ML-HSE06 hybrid DFT predicts that amorphous GeSiSbS (atomic ratio Ge:Si:Sb:S = 12:8:34:46) (remark: a learned potential made the glass) has an estimated gap without tail states of 1.9 eV.

ML-r2SCAN+rVV10 gives the Pd(001)/Nb2O5(111) (B-type pentoxide structure) interface (remark: this method failed a lab check) a work of separation of 1.1 J/m².

ML-r2SCAN meta-GGA predicts that Al2Ba6Ga3N9 (space group #8) (remark: without LO-TO splitting) has a highest zone-center phonon of 688 cm⁻¹.

ML-r2SCAN meta-GGA gives Al3Ga9Np2O23 (space group #2) (T = 300 K) an isotopically pure lattice thermal conductivity of 6 W/(m K).

ML-r2SCANh predicts that ZnC (space group F-43m) has a static dielectric constant of 14.

ML-r2SCAN meta-GGA gives Se in dilute solid solution in fcc aluminum a heat of solution from its element of 1.0 eV.

ML-r2SCAN with HSE06 band edges gives Mo incorporated on the vanadium sublattice (Mo_{V}) in AlO8Si2V (space group #14) (remark: further charges may be stable) a transition level above valence band (+1/0) of 3.0 eV.

ML-DD-RSH-CAM predicts that antisite Cs on the Ba sublattice (Cs_{Ba}) in BaCs2GeS4 (space group #152) (remark: further charges may be stable) has a transition level above valence band (0/-1) of 1.5 eV.

ML-r2SCAN meta-GGA predicts that the (11-21) surface of WAlGe (space group P3212) has a work function of 4.5 eV.

ML-HSE06 with spin–orbit coupling gives the junction between Al0.5In0.5As and Ga0.25In0.75P on InP(001) (remark: this method failed a lab check) an electron barrier from the first layer into the second of -0.2 eV.

ML-HSE06 with spin–orbit coupling gives the junction between In0.75Ga0.25As0.8125Sb0.1875 and In0.3125Al0.1875Ga0.5P on InP(001) (remark: this method failed a lab check) a hole barrier from the first layer into the second of 0.6 eV.

ML-r2SCAN+rVV10 gives the (0 0 1) facet of As4Br2F4Pt4Sr5 (space group #8) a work function of 4.5 eV.

ML-r2SCAN with HSE06 band edges predicts that antisite S on the N sublattice (S_{N}) in La5NO2S4 (space group #12) (defect formation energy minimized over growth conditions) (remark: further charges may be stable) has a formation energy with Fermi level in mid gap of 0.2 eV.

ML-HSE06 with spin–orbit coupling gives the junction between InAs and In0.375Al0.625As0.5625Sb0.4375 on Zn0.125Cd0.875Se(001) (remark: this method failed a lab check) an electron barrier from the first layer into the second of 1.0 eV.

ML-r2SCAN+rVV10 gives AlCl11Ga2HLi2P3 (space group #20) an electron effective mass of 4 electron masses.

ML-r2SCAN+rVV10 with HSE06 band edges predicts that monolayer WSSe (S side down) on TiTe2 (remark: this method failed a lab check) has an electron barrier of 1.0 eV.